Compound  Symmetry  System  Theory  Remark  Result
Sr2LuInO6  P21/c  -  ML-DFT-r2SCAN  -  isochoric specific heat at 298 K 0.376 J/(g K)
Sr7CdMn4Fe4O24  R3m  -  ML-DFT-r2SCAN  -  lead of parallel spins over the best other order 2 meV per magnetic atom
Gd2Mo3O12  Pbcn  -  ML-DFT-HSE06  -  reflectance below the gap 0.0622
Cu2GeSeS2  Imm2  sulfur-on-selenium antisite, in the growth limit that most favours this defect  ML-r²SCAN with HSE06 band edges  further charges may be stable  formation energy with Fermi level at valence band top (charge -1) 1.45 eV